All results below come from a machine-learned surrogate that estimates what the named method would give; none is a calculation or measurement. Some random noise has been added.

Q: What is the surrogate r2SCAN+rVV10 relaxed work of separation for the interface between CuZn(110) and La₂O₃(0001) (A-type sesquioxide type) containing 1.2e15 atoms/cm² of O (remark: this method failed a lab check: a work of adhesion's change between two substrates)? A: 1.0 J/m2.
The dopant segregation energy that surrogate DFT-r2SCAN assigns to the Bi_Si substitutional defect at the interface of Si(100) with an overlayer of TaGe₂ (remark: an idealized interface) is -1.0 eV.
Surrogate DFT-HSE06 puts the total complex binding energy (summed formation energies of the neutral constituents minus that of the neutral cluster) for the vacancy-dopant cluster ZnGa2V in Si at 4.75 eV.
If you need the segregation energy per atom (most stable interface position minus a position inside the semiconductor) for one Al atom in an interstitial position at the TaYO₄/Si(100) interface (remark: an idealized interface; a learned potential made the glass), surrogate DFT-r2SCAN gives about -2.43 eV.
With surrogate DFT-r2SCAN, the relaxed separation energy per unit area for Al₃Sc(111)/Ta₂C(0001) (anti-CdI2 type) with Al impurities at 6.5e14 cm⁻² between film and substrate (remark: not checked against measurements) is 2.4 J/m2.
Using surrogate r2SCAN+rVV10, we find that the separation energy per unit area (after relaxation, impurity kept on the side that minimizes the energy) for Cr(110) on Ta₂C(011̄2) (anti-CdI2 type) with B impurities at 5.9e14 cm⁻² where the two meet (remark: this method has passed no lab check, and failed one on pairs that react) is about 4.9 J/m2.
In this work, the binding energy of the complex (neutral defects, positive = bound) for a gold–tantalum defect pair (Au$_{i}$–Ta$_{i}$) in rutile germanium dioxide at the surrogate DFT-HSE06 level is 1.54 eV.
Question: For a pair made of a substitutional N impurity at the Sb site and a substitutional In impurity at the Ga site in zinc-blende GaSb (F-43m), what is the E_bind for neutral defects (positive if bound) in surrogate DFT-HSE06? Answer: 0.8 eV.
Method: surrogate DFT-r2SCAN; property: interfacial dopant segregation energy; structure: Ga at a site normally held by Si at the Si(100) face beneath a layer of SiO₁.₂₂N₀.₅₂ (remark: an idealized interface; a learned potential made the glass); value: about -0.1 eV.
The binding energy (positive if they attract) (between neutral defects) for Br on Si's site next to interstitial O in diamond cubic Si (Fd-3m), according to surrogate DFT-HSE06, is 1.6 eV.
As for the Fe interstitial bound to a vacancy whose nearest neighbours include one Si in Ge (remark: all defects neutral), the binding energy of the added interstitial with surrogate DFT-HSE06 comes out at 4.3 eV.
